ML-r²SCAN predicts that BeSe (beryllium selenide) in P-1 (evaluated at temperature T = 300 K) has an isotope-pure lattice thermal conductivity (LTC) of 52 W/m-K.

ML-r²SCAN gives YZrRe3Ir in P63mc an estimated energy gap of 0.0 eV.

ML-r²SCANh gives In2Ga13RhO24 in P1 an estimated energy gap of 2.4 eV.

ML-r²SCAN+rVV10 with HSE06 band edges gives P63/mmc Mo2GaC(0001) on C2/c YNbO4(22-1) (remark: this method failed a lab check) a Schottky barrier height for electrons of 1.2 eV.

ML-r²SCAN+rVV10 predicts that P-6m2 MoP(10-11) on P42/mnm GeO2(100) (remark: this method failed a lab check) has an interfacial work of separation of 1.5 J/m2.

ML-r²SCAN gives amorphous Si69Ta31 oxynitride with 23% N (remark: a learned potential made the glass) an energy of formation of -2.4 eV atom⁻¹.

ML-r²SCAN predicts that NaLi5MgTe4 in Pm (temperature: 300) has a lattice contribution to the thermal conductivity at 300 K (directional average, single isotope per element, r2SCAN + BTE) of 1.3 W/m-K.

ML-r²SCAN+rVV10 predicts that BaCa2GaBi3 in C2/m has an estimated energy gap of 0.0 eV.

ML-r²SCAN predicts that Ti2MoSi in Fm-3m has a K0 of 178 GPa.

ML-r²SCAN+rVV10 predicts that amorphous Si96Mg4 oxynitride with 48% N (remark: a learned potential made the glass) has a dens. of 2.7 g/cc.

ML-PBEsol + spin-orbit coupling gives Ti3WRh2 in P4/mmm a room-temperature resistivity of 25 μΩ-cm.

ML-r²SCAN gives Y3Mn8Zn4Sn3 in F-43m an unscreened plasma frequency of 1.6 eV.

ML-r²SCAN gives Pt8Rh2In in P42/mcm an estimated energy gap of 0.0 eV.

ML-HSE06 predicts that a (01-12) slab of VCl2 (vanadous chloride) in P-3m1 (from the bulk band edges) has an ionization potential (IP) of 6.3 eV.

ML-HSE06 + spin-orbit coupling gives the AlxGa1−xP (x = 0.9375)/Si1−xGex (x = 0.875) heterojunction on a (110) Al0.125Ga0.875P substrate (remark: this method failed a lab check) a barrier height for holes going from the first layer to the second layer of -1.8 eV.

ML-r²SCAN with HSE06's shift predicts that glassy Y0.35Hf0.29Al0.19Si0.17O1.73 (remark: a learned potential made the glass; this method failed a lab check) has an estimated band gap energy by the Tauc method of 5.8 eV.

ML-r²SCAN+rVV10 with HSE06 band edges predicts that orthorhombic lanthanum yttrium oxide (110)/cuprite cuprous oxide (111) has a barrier height for holes going from the film to the substrate of -1.8 eV.

ML-r²SCAN predicts that a TaSi4Ni3(0 0 1) slab in Pmmm has a work function φ of 4.8 eV.

ML-r²SCAN with HSE06's shift gives amorphous Sn9Ge6Sb5Te80 (remark: a learned potential made the glass; this method failed a lab check) an estimated band gap energy by the Tauc method of 0.4 eV.

ML-r²SCAN+rVV10 with HSE06 band edges predicts that C2/c Li3TaO4(20-1) on Pnma CaH2(011) has a barrier height for holes going from the film to the substrate of -2.0 eV.

ML-r²SCAN+rVV10 gives 1L-Bi2Se3 supported on palladium (111) an unrelaxed work of separation W_sep of 1.6 J/m2.

ML-r²SCAN gives a LiIr3Ga6(10-11) slab in P-3m1 a work function φ of 4.0 eV.

ML-r²SCAN+rVV10 gives cubic strontium fluoride (110) on top of zinc-blende aluminum antimonide (110) (remark: this method failed a lab check) an interfacial work of separation of 0.8 J/m2.

ML-r²SCAN gives the (0001) surface of Y3NiHfN5 in R3m (from the bulk band edges) an ionization potential (IP) of 4.5 eV.